MnN2F4 [C2/m, #12] by ML-r2SCAN+U -> estimated band gap 1.63 eV
Ba2La10Al9Tl6Ni3 [P4/nmm, #129] by ML-r2SCAN -> estimated band gap 0.00 eV
Au (100) [Fm-3m] deposited on ScAlO3 (110) [Pnma] by ML-r2SCAN+rVV10 with HSE06 band edges (remark: this method failed a lab check) -> electron barrier 3.36 eV
intermetallic MnCo2In2 [Pca21, #29], (010)-oriented surface by ML-r2SCAN -> surface energy 1.11 J/m²